Surrogate-model predictions

According to ML-r2SCAN+rVV10, Na2O (111) (Fm-3m) deposited on Ba2NF (01-12) (R-3m) has a work of separation of 0.76 J/m2.

At the ML-r2SCAN+rVV10 level, Ba4As2O (001) (I4/mmm) deposited on Cu2CdSnS4 (001) (I-42m) shows a work of separation of 0.84 J/m2.

At the ML-r2SCAN+rVV10 level, LaPt2 (110) (Fd-3m) deposited on TiB (101) (Pnma) shows a work of separation of 3.7 J/m2.

According to ML-r2SCAN+rVV10, P-421c Pd4S(110) on Fd-3m SrPd2(100) has a work of separation of 2.69 J/m2.

At the ML-r2SCAN+rVV10 level, LiF (100) (Fm-3m) deposited on CuBS2 (103) (I-42d) shows a work of separation of 0.29 J/m2.

At the ML-r2SCAN+rVV10 level, AlGaAs2 (100) (P-4m2) [zincblende (110)] deposited on KAuO2 (010) (Pmmm) shows a work of separation of 0.23 J/m2.

According to ML-r2SCAN+rVV10, Nb (100) (Im-3m) deposited on LiO (10-12) (P6_3/mmc) (remark: this method failed a lab check: work of separation) has a work of separation of 7.48 J/m2.

According to ML-r2SCAN+rVV10, Ti2InN (0001) (P6_3/mmc) deposited on TaN (100) (Fm-3m) has a work of separation of 4.12 J/m2.

At the ML-r2SCAN+rVV10 level, Ba2ZnAs2 (110) (Ibam) deposited on CaCN2 (11-20) (R-3m) shows a work of separation of 0.8 J/m2.

According to ML-r2SCAN+rVV10, Er (0001) (P6_3/mmc) deposited on TiNiSn (110) (F-43m) (remark: this method failed a lab check: work of separation) has a work of separation of 3.2 J/m2.

According to ML-r2SCAN+rVV10, GdNbO4 (010) (C2/c) deposited on Ag2BaSnSe4 (001) (I222) has a work of separation of 0.55 J/m2.

At the ML-r2SCAN+rVV10 level, Y4C5 (100) (Pbam) deposited on PtGe (001) (Pnma) shows a work of separation of 2.33 J/m2.

According to ML-r2SCAN+rVV10, Pmmn Ag3Sn(100) on Pmmn Cu3Ge(100) has a work of separation of 1.92 J/m2.

According to ML-r2SCAN+rVV10, LaMg3 (111) (Fm-3m) deposited on CaMgC2O6 (10-14) (R-3) (remark: this method failed a lab check: work of separation) has a work of separation of 0.7 J/m2.

According to ML-r2SCAN+rVV10, KBr (100) (Fm-3m) deposited on ZrO2 (100) (P4_2/nmc) has a work of separation of 0.46 J/m2.

According to ML-r2SCAN+rVV10, Nb(110) on MoN(10−10) (δ-MoN structure) (remark: this method has passed no lab check, and failed one on pairs that react) has a work of separation of 4.16 J/m2.

At the ML-r2SCAN+rVV10 level, Zr (10-10) (P6_3/mmc) deposited on ZrB12 (110) (Fm-3m) shows a work of separation of 5.15 J/m2.

At the ML-r2SCAN+rVV10 level, a film of W (110) on Sn-terminated Zr2SnC (0001) (remark: this method has passed no lab check, and failed one on pairs that react) shows a work of separation of 3.55 J/m2.

According to ML-r2SCAN+rVV10, ZnSnP2 (100) (I-42d) deposited on ZnS (110) (F-43m) has a work of separation of 0.46 J/m2.

At the ML-r2SCAN+rVV10 level, Co2FeGa (100) (Fm-3m) deposited on Li (100) (Im-3m) shows a work of separation of 2.45 J/m2.

According to ML-r2SCAN+rVV10, Ni (111) (Fm-3m) deposited on YRh2 (111) (Fd-3m) has a work of separation of 3.48 J/m2.

At the ML-r2SCAN+rVV10 level, MoC (11-20) (P-6m2) deposited on CuGaS2 (103) (I-42d) (remark: this method failed a lab check: work of separation) shows a work of separation of 2.48 J/m2.

According to ML-r2SCAN+rVV10, TmMg (110) (Pm-3m) deposited on LaCrO3 (001) (Pnma) (remark: this method failed a lab check: work of separation) has a work of separation of 3.02 J/m2.

At the ML-r2SCAN+rVV10 level, Ba2Nb5O9 (001) (P4/mmm) deposited on Nb2Se9 (001) (P-1) (remark: this method failed a lab check: work of separation) shows a work of separation of 1.28 J/m2.